Approximate values: calculated results with some random noise added.

Based on approximate HSE06 hybrid DFT, the impurity transfer energy from bulk In0.5Ga0.5As to bulk In0.5Al0.5As for interstitial F at the In0.5Al0.5As/In0.5Ga0.5As(001) interface (1.44×10¹⁴ cm⁻²) is estimated at about -0.70 eV.
At the approximate HSE06 hybrid DFT level, the dopant energy difference (GaAs interior minus Ge interior) for interfacial Na_i in GaAs/Ge(110) (1.46×10¹⁴ cm⁻²) is -0.13 eV.
For the impurity transfer energy from bulk GaN to bulk Al0.25Ga0.75N of Al0.25Ga0.75N on (0001) GaN with C substitution for N at the interface (2.85×10¹⁴ cm⁻²), approximate HSE06 hybrid DFT yields about 0.34 eV.
The table lists the approximate r2SCAN meta-GGA impurity transfer energy from bulk GaAs to bulk In0.25Ga0.75As for N in place of As at the interface of In0.25Ga0.75As on GaAs(001) (1.56×10¹⁴ per cm²) as -0.14 eV.
The table lists the approximate r2SCAN meta-GGA dopant energy difference (Si0.75Ge0.25 interior minus Si interior) for an interfacial C_Ge or C_Si defect in the Si0.75Ge0.25/Si(110) heterostructure (1.19×10¹⁴ cm⁻²) (remark: the alloy is an ordered stand-in) as about 0.01 eV.
The approximate HSE06 hybrid DFT prediction for the dopant energy difference (Si0.75Ge0.25 interior minus Si interior) of Mg in place of Ge or Si at the interface of Si0.75Ge0.25 on Si(001) (1.69×10¹⁴ per cm²) (remark: the alloy is an ordered stand-in) is -0.32 eV.
When In0.25Ga0.75As on (001) GaAs with N substitution for As at the interface (1.56×10¹⁴ cm⁻²) is treated with approximate r2SCAN meta-GGA, the impurity transfer energy from bulk GaAs to bulk In0.25Ga0.75As is about -0.2 eV.
We report the approximate HSE06 hybrid DFT impurity transfer energy from bulk GaAs to bulk Al0.25Ga0.75As for Mn substituting for Al or Ga at the Al0.25Ga0.75As/GaAs(001) interface (1.56×10¹⁴ cm⁻²) as 0.01 eV.
Modelling interfacial H_i in Si0.5Ge0.5/Si(110) (1.19×10¹⁴ cm⁻²) (remark: the alloy is an ordered stand-in) with approximate r2SCAN meta-GGA, one finds that the dopant energy difference (Si0.5Ge0.5 interior minus Si interior) is -0.02 eV.
Question: For Fe substituting for Al, Ga or In at the In0.5Al0.5P/In0.5Ga0.5P(001) interface (1.55×10¹⁴ cm⁻²), what is the impurity transfer energy from bulk In0.5Ga0.5P to bulk In0.5Al0.5P in approximate HSE06 hybrid DFT? Answer: 0.00 eV.
For a system consisting of Ge on (001)-oriented Si0.25Ge0.75 with Se occupying Ge or Si lattice sites at the interface (1.59×10¹⁴ cm⁻²) (remark: the alloy is an ordered stand-in), the approximate HSE06 hybrid DFT partition energy ΔE (in Ge − in Si0.25Ge0.75) is about 0.04 eV.
We report the approximate r2SCAN meta-GGA partition energy ΔE (in Si − in Si0.75Ge0.25) for the Si-on-Si0.75Ge0.25(001) heterojunction with Mg incorporated on an interfacial Ge or Si lattice site (1.66×10¹⁴ cm⁻²) (remark: the alloy is an ordered stand-in) as about 0.3 eV.
